Predictions of a model fitted to DFT for known or invented materials (not simulated directly)

Formula & Space group & Method & Predicted E_g [eV] \\
\hline
K2O12P4Sr & I-4, No. 82 & ML-DFT-HSE06 & 7.6 \\
TaTe4Tl3 & I-43m, No. 217 & ML-DFT-HSE06 & 2.0 \\
SrBi3O4Cl3 & P1 & ML-GW (G₀W₀@r2SCAN) & 3.9 \\
Ag2F6MgNi & P2_1/c, No. 14 & ML-DFT-HSE06 & 4.0 \\
Nb3S6Sb & Fmm2, No. 42 & ML-DFT-HSE06 & 0.0 \\
Sc4Co2MoPd4 & Pmma & ML-DFT-HSE06 & 0.0 \\
N3Na4Ru & Cc, No. 9 & ML-evGW0 & 1.8 \\
GeN6Nb2Ni & P2_1, No. 4 & ML-HSEsol & 0.9 \\
Mn3Ni2SnZn4 & R3m, No. 160 & ML-DFT-HSE06 & 0.0 \\
FKNb4O5 & P4/mmm, No. 123 & ML-DFT-HSE06 & 0.0 \\
HgIO6P & P2_1, No. 4 & ML-evGW0 & 4.8 \\
S5Sc2Zn2 & P-1, No. 2 & ML-DFT-HSE06 & 2.6 \\